Machine-learning estimates, not calculations

compound, method, separation work [J/m2]
VB(001) on Mo(100), ML-estimated r2SCAN+rVV10, 5.46
I-4 ZnGa2S4(100) on I41/a CaWO4(001), ML-estimated r2SCAN+rVV10, 0.61